Surrogate-model predictions

Crystal, Theory, Remark, Result
TiSi2 (010) [Cmcm]/LaPd3 (110), estimated r2SCAN+rVV10, -, separation work 3.4 J m⁻²
Ta2B (101)/Ti2O (0001), estimated r2SCAN+rVV10, -, separation work 4.67 J m⁻²
Ca (001)/CrB-structured VB (111), estimated r2SCAN+rVV10, "this method has passed no lab check, and failed one on pairs that react", ideal work of separation (W_sep) 2.19 J m⁻²
Nb4N5 (001)/TiN (100), estimated r2SCAN+rVV10, -, separation work 2.05 J m⁻²
R-3m NaInSe2(10-11) on R-3m RbErS2(0001), estimated r2SCAN+rVV10, -, separation work 0.74 J m⁻²
RuO2 (100)/LaMg2 (110), estimated r2SCAN+rVV10, -, separation work 4.91 J m⁻²
BaF2 (111)/SiC (110) [F-43m], estimated r2SCAN+rVV10, -, separation work 1.17 J m⁻²
Pm-3m ZrRu(110) on Fm-3m Na2O(110), estimated r2SCAN+rVV10, this method failed a lab check: work of separation, separation work 1.87 J m⁻²
TaAs2 (20-1)/PbS (100), estimated r2SCAN+rVV10, this method failed a lab check: work of separation, separation work 0.75 J m⁻²
CoSi2 (111)/Na2PtO2 (001), estimated r2SCAN+rVV10, this method failed a lab check: work of separation, separation work 0.75 J m⁻²
PtCoO2 (0001)/WSi2 (110), estimated r2SCAN+rVV10, -, separation work 5.73 J m⁻²
P-6m2 NbN(10-12) on P4/mmm MnPt(101), estimated r2SCAN+rVV10, -, separation work 3.44 J m⁻²
ZrSi (001)/HfIr3 (100), estimated r2SCAN+rVV10, -, separation work 5.3 J m⁻²
Tc (10-10)/Re (0001), estimated r2SCAN+rVV10, -, separation work 5.46 J m⁻²
Cu2ZnSnS4 (001)/Ba3SiO5 (110), estimated r2SCAN+rVV10, -, separation work 1.5 J m⁻²
Tm (0001)/Ti3AlC (111), estimated r2SCAN+rVV10, -, separation work 3.75 J m⁻²